The following values are all machine-learning estimates of the named functional's results, rather than calculations or measurements. Some random noise has been added.

Method: estimated r2SCAN; property: relaxed interfacial work of separation; structure: TiN(001) in contact with Zr-ended ZrB2(0001) (aluminium diboride structure) across an interface containing B at a coverage of 0.14 ML (remark: not checked against measurements); value: about 2.19 J/m2.
Note on a single Se atom replacing Si at the junction of ScRh3 and Si(001) (remark: an idealized interface): interface segregation energy (referenced to the dopant inside the semiconductor, negative if the best interface site attracts it) with estimated r2SCAN is -2.0 eV.
In estimated r2SCAN+rVV10, the interfacial work of separation (both surfaces relaxed, impurity retained by the one that binds it more strongly) associated with the Ag(001)/HfGeO4(001) (scheelite structure) junction incorporating C at 1.23 monolayer coverage (remark: this method failed a lab check: a work of adhesion's change between two substrates) is 0.2 J/m2.
The relaxed work of separation (impurity left on the energetically preferred surface) that estimated r2SCAN assigns to Tl(0001) on O-ended PtCoO2(0001) (delafossite structure) with 12.4 atoms/nm² of Mg between them (remark: not checked against measurements) is about 1.25 J/m².
In the case of the Mo(110)/rock salt-type NbC(001) interface after the addition of C at a dose of 1.2e15 cm^-2 (remark: this method has passed no lab check, and failed one on pairs that react), the relaxed work of separation (impurity left on the energetically preferred surface) from estimated r2SCAN+rVV10 is 1.9 J/m².
Our estimated HSE06 estimate of the pairing energy (isolated neutral defects minus neutral pair, positive if bound) for one Nb atom in an interstitial position as a nearest neighbour of one Ta atom in an interstitial position in SiGe, ordered as zinc blende (the real alloy is random) is about 0.8 eV.
Applied to the In_Si substitutional defect as a nearest neighbour of one Hf atom in place of a host Si atom in SiGe, ordered as zinc blende (the real alloy is random), estimated HSE06 gives the neutral-state binding energy as 0.23 eV.
This section concerns RuAl(110) on W2C(101) (ζ-Fe2N structure) with B at a dose of 1.3e15 cm^-2 where the two meet (remark: this method has passed no lab check, and failed one on pairs that react), whose work of separation (relaxed separated slabs minus the joined interface, per unit area, with the impurity on its preferred side) in estimated r2SCAN+rVV10 is about 3.74 J/m2.
For the relaxed work of separation (cost per unit area of detaching the film, with the impurity on the more favourable face) of CuPd(110)/tetragonal zirconia-type HfO2(101) with C impurities at 5.6e14 cm⁻² between film and substrate (remark: this method failed a lab check: a work of adhesion's change between two substrates), estimated r2SCAN+rVV10 yields 0.95 J/m2.
Method: estimated r2SCAN; property: segregation energy per atom (most stable interface position minus a position inside the semiconductor); structure: Nb at an interstitial site at the interface of Si(001) with an overlayer of amorphous Al2Ti2O7 (remark: an idealized interface; a learned potential made the glass); value: about 0.0 eV.
[estimated HSE06] The pair binding energy (neutral charge states, negative if unbound) for a complex of Ca at a site normally held by La and Mn on the La sublattice at nearest-neighbour separation in hexagonal La2O3 is 0.80 eV.
